Surrogate-model predictions for possibly hypothetical materials (not simulated directly)

When LiYGaPN4 (I-4) is calculated with ML-r²SCAN shifted to the HSE06 gap, the α at 589 nm (direct transitions only) is 0 per μm.
We ran ML-DFT (r2SCAN) on Hf4CN3 (P6_3mc) and found that its DOS at the Fermi level is 0.24 per eV per atom.